Learned estimates of DFT results for possibly hypothetical materials.

Pm-3m YZn(100) on P-43m Cu3TaS4(110) by ML-r²SCAN+rVV10 with HSE06 band edges (remark: this method failed a lab check) => electron barrier 0.81 eV
BaTiO3/Ba0.5Pb0.5SnO3 on CaSnO3(001) by an ML model of a dielectric-dependent hybrid+SOC (remark: this method failed a lab check) => hole barrier from the first layer into the second 0.16 eV
ZnTi2O3F4 in Pmn2_1, no. 31 by ML-HSE06+D3 => estimated band gap 4.47 eV
CdSi2O5 in Cc, no. 9 by ML-DFT (r2SCAN) => bulk modulus 71 GPa
Ti7Ge3O20 in Cmmm, no. 65 by ML-r²SCANh => estimated band gap 2.86 eV
amorphous Al41La34Si25 oxide by an ML model of a learned potential => density 4.12 g/cm³
In0.75Ga0.25P/In0.4375Al0.5625As interface, pseudomorphic on InP(001) by ML-HSE06+SOC (remark: this method failed a lab check) => hole barrier from the first layer into the second -0.07 eV
R-3m KLaTe2 (11-20) grown on Ia-3 Lu2O3 (100) by ML-r²SCAN+rVV10 with HSE06 band edges => valence offset (film less substrate) 2.67 eV
Zr3Sc3Co13Sb9Au2 in R-3m, no. 166, (11-20) facet by ML-RPBE => adsorption energy of CO by RPBE -1.98 eV
Nb3Os on a GaN (000-1) substrate by ML-r²SCAN with HSE06 band edges (remark: this method failed a lab check) => electron barrier 0.86 eV
Sr2ScGaS5 in Cmc2_1, no. 36, manganese on the gallium site, in the growth regime where the defect forms most readily by ML-r²SCAN with HSE06 band edges (remark: further charges may be stable) => formation energy with Fermi level in mid gap 0.15 eV
La3BiS6 in Pmn21, neutral S vacancy, S-rich by ML-r²SCAN+rVV10 => defect formation energy 2.24 eV
Im-3m Nb (100) on a R-3m Ca2Pt3O8 (0001) substrate by ML-r²SCAN+rVV10 with HSE06 band edges (remark: this method failed a lab check) => electron barrier 1.25 eV
PtTe on a Ga2AsSb (001) substrate by ML-DFT (r2SCAN) => interface energy 0.40 J/m²
P6_3/mmc AuSn (10-10)/P6_3/mmc Ru (0001) interface by ML-r²SCAN+rVV10 (remark: this method failed a lab check) => work of separation 2.76 J/m²
ZnNi2O3 in P-3m1, no. 164, (10-13) facet by ML-r²SCAN+rVV10 => surface energy 1.58 J/m²